Estimated by a model fitted to DFT

## face-centered cubic Ni(100)/α-BiTaO4(100)
surrogate r²SCAN+rVV10 results
remark: this method failed a lab check: work of separation
work of separation: 1.92 J/m²

## Pm-3m Ti3AlN(110) on Fm-3m LaS(100)
surrogate r²SCAN+rVV10 results
work of separation: 2.02 J/m²

## hexagonal Ti2GaC(0001)/sulvanite-type Cu3VSe4(100)
surrogate r²SCAN+rVV10 results
remark: this method failed a lab check: work of separation
work of separation: 2.64 J/m²

## tetragonal AgGaSe2(110)/orthorhombic Bi2SiO5(110)
surrogate r²SCAN+rVV10 results
work of separation: 0.86 J/m²

## P63mc BeO(11-20) on Pnma MgB4(101)
surrogate r²SCAN+rVV10 results
work of separation: 1.48 J/m²

## Zn(0001) on a MoSi-terminated Mo3Si(001) (A15 type) substrate
surrogate r²SCAN+rVV10 results
remark: this method has passed no lab check, and failed one on pairs that react
work of separation: 2.53 J/m²

## tetragonal Y2BiO2(101)/wurtzite-derived Zn2PN3(100)
surrogate r²SCAN+rVV10 results
remark: this method failed a lab check: work of separation
work of separation: 1.51 J/m²

## cubic Co2MnGa(110)/trigonal Co2AlSi2(11-20)
surrogate r²SCAN+rVV10 results
work of separation: 3.93 J/m²

## cubic YZn(100)/rhombohedral Sb(01-15)
surrogate r²SCAN+rVV10 results
work of separation: 2.28 J/m²

## P6422 TaSi2(0001) on Im-3m Ta(111)
surrogate r²SCAN+rVV10 results
work of separation: 4.87 J/m²

## Fm-3m Ac(100) on P4/mmm TiAlN2(001) [rock salt (100)]
surrogate r²SCAN+rVV10 results
work of separation: 1.62 J/m²

## tetragonal TaMoN(001)/monoclinic Ni3Sn4(001)
surrogate r²SCAN+rVV10 results
work of separation: 1.69 J/m²